P-3m1 MgCl2(0001) on Fm-3m MgO(100) | ML-r2SCAN+rVV10 with HSE06 band edges | ΔE$_{v}$ (MgCl$_{2}$ relative to MgO): -2.88 eV
Pb$_{6}$B$_{10}$O$_{21}$ in P$\bar{1}$, neutral vacant O site, O-rich | ML-r²SCAN | defect formation enthalpy ΔH$_{f}$: 5.02 eV
Sr2Ta3Ga2Pd7 in P1 | ML-r²SCAN | formation energy from the elements: -0.48 eV/atom
ScTiMnSr6 in R3m | ML-r²SCAN | room-temperature resistivity: 74 μΩ cm
CrCo$_{2}$Ir in Pmmn | ML-r²SCAN | predicted energy band gap: 0.00 eV
amorphous aluminum hafnium zinc oxide (Hf/(Al+Hf+Zn) = 0.32, Zn/(Al+Hf+Zn) = 0.17) | ML-r2SCAN+rVV10 (remark: a learned potential made the glass) | elastic modulus: 142 GPa
amorphous tantalum silicon oxide (Si/(Ta+Si) = 0.48) | ML-r2SCAN+rVV10 (remark: a learned potential made the glass) | elastic modulus: 74 GPa
Al$_{3}$Si$_{4}$Sb$_{3}$ in Pc | ML-r2SCAN+rVV10 | average lattice thermal conductivity κ$_{L}$ at 300 K without isotope scattering (Boltzmann transport equation, r2SCAN): 24.4 W/m-K